Properties predicted by machine learning for real and hypothetical materials

ML-DFT-r2SCAN run on cubic PrCu3O4 (space group Pm-3n, cubic), neutral vacant O site (Va_O), O-rich finished: energy of formation = 2.92 eV
ML-DFT-r2SCAN run on Au8Mn (space group I4/mmm), neutral Au vacancy, Au-rich finished: energy of formation = 0.44 eV
ML-r2SCAN+rVV10 run on HgZnSeS (space group Pc), neutral Zn vacancy, Zn-rich finished: energy of formation = 3.27 eV
ML-r2SCAN+rVV10 run on orthorhombic KH3Se2O6 (space group Pbcn, orthorhombic), neutral vacant O site (Va_O), O-rich finished: energy of formation = 2.22 eV
ML-DFT-r2SCAN run on monoclinic BaGa6Si2Rh8 (space group Pm, monoclinic), neutral vacant Rh site (Va_Rh), Rh-rich finished: energy of formation = 1.54 eV
ML-DFT-r2SCAN run on monoclinic Pb7Bi4Se13 (space group C2/m, monoclinic), neutral vacant Se site (Va_Se), Se-rich finished: energy of formation = 1.90 eV
ML-DFT-r2SCAN run on Ca2MoO5 (space group C2/c), neutral O vacancy, O-rich finished: energy of formation = 4.02 eV
ML-DFT-r2SCAN run on Sc5Zr3Ga8 (space group R-3m), neutral Ga vacancy, Ga-rich finished: energy of formation = 1.37 eV
ML-DFT-r2SCAN run on hexagonal Be2B3N7 (space group P-62m, hexagonal), neutral vacant Be site (Va_Be), Be-rich finished: energy of formation = 5.08 eV
ML-DFT-r2SCAN run on rhombohedral Be3Si4CN6 (space group R3, rhombohedral), neutral vacant N site (Va_N), N-rich finished: energy of formation = 5.76 eV
ML-r2SCAN+rVV10 run on orthorhombic Na2LaSbTe4 (space group P21212, orthorhombic), neutral vacant Sb site (Va_Sb), Sb-rich finished: energy of formation = 1.94 eV
ML-DFT-r2SCAN run on monoclinic RbNa11BiNb3O16 (space group C2, monoclinic), neutral vacant O site (Va_O), O-rich finished: energy of formation = 2.19 eV
ML-r2SCAN+rVV10 run on tetragonal AgIn2PSe2 (space group I-4m2, tetragonal), neutral vacant Ag site (Va_Ag), Ag-rich finished: energy of formation = 0.56 eV
ML-r2SCAN+rVV10 run on Cs5InTe3 (space group P1), neutral Te vacancy, Te-rich finished: energy of formation = 3.13 eV
ML-r2SCAN+rVV10 run on orthorhombic HfMn2Bi2TeSe6 (space group Pca21, orthorhombic), neutral vacant Hf site (Va_Hf), Hf-rich finished: energy of formation = 5.40 eV
ML-r2SCAN+rVV10 run on cubic Al3Se4 (space group P-43m, cubic), neutral vacant Al site (Va_Al), Al-rich finished: energy of formation = -0.78 eV
ML-DFT-r2SCAN run on CoSn (space group P63/mmc), neutral Co vacancy, Co-rich finished: energy of formation = 0.20 eV
ML-DFT-r2SCAN run on trigonal ScRu3Al2 (space group P-3m1, trigonal), neutral vacant Al site (Va_Al), Al-rich finished: energy of formation = 4.13 eV
ML-DFT-r2SCAN run on tetragonal SrNiPN (space group P4/nmm, tetragonal), neutral vacant N site (Va_N), N-rich finished: energy of formation = 2.00 eV
ML-r2SCAN+U run on tetragonal Ba2ZnMoO6 (space group I4/m, tetragonal), neutral vacant Ba site (Va_Ba), Ba-rich finished: energy of formation = 9.49 eV
ML-DFT-r2SCAN run on tetragonal MgZrTi2N4 (space group P4/mmm, tetragonal), neutral vacant N site (Va_N), N-rich finished: energy of formation = 3.35 eV
ML-DFT-r2SCAN run on triclinic Rb2ZrTl2GeS7 (space group P-1, triclinic), neutral vacant S site (Va_S), S-rich finished: energy of formation = 1.10 eV
ML-DFT-r2SCAN run on orthorhombic ZnRhAl4 (space group Pmma, orthorhombic), neutral vacant Rh site (Va_Rh), Rh-rich finished: energy of formation = 3.60 eV
ML-DFT-r2SCAN run on rhombohedral Ti4Al2C3 (space group R-3m, rhombohedral), neutral vacant Al site (Va_Al), Al-rich finished: energy of formation = 1.74 eV
ML-DFT-r2SCAN run on Sn5Os3 (space group Cmmm), neutral Sn vacancy, Sn-rich finished: energy of formation = 1.64 eV
ML-r2SCAN+rVV10 run on orthorhombic Cs2FeMoS4 (space group Fddd, orthorhombic), neutral vacant Cs site (Va_Cs), Cs-rich finished: energy of formation = 2.94 eV
ML-r2SCAN+rVV10 run on cubic Li3TaSe4 (space group P-43m, cubic), neutral vacant Se site (Va_Se), Se-rich finished: energy of formation = 3.99 eV
ML-DFT-r2SCAN run on monoclinic K2CaV4Sb4Se15 (space group C2, monoclinic), neutral vacant Se site (Va_Se), Se-rich finished: energy of formation = 1.40 eV
ML-DFT-r2SCAN run on orthorhombic GdTaO4 (space group Pbcn, orthorhombic), neutral vacant O site (Va_O), O-rich finished: energy of formation = 6.43 eV
ML-DFT-r2SCAN run on VZnC (space group P2/m), neutral V vacancy, V-rich finished: energy of formation = 4.03 eV
ML-DFT-r2SCAN run on orthorhombic Er4Ti6Al2Co6Ir (space group Immm, orthorhombic), neutral vacant Ti site (Va_Ti), Ti-rich finished: energy of formation = 2.15 eV
ML-DFT-r2SCAN run on orthorhombic MgB2O4 (space group Fdd2, orthorhombic), neutral vacant O site (Va_O), O-rich finished: energy of formation = 6.35 eV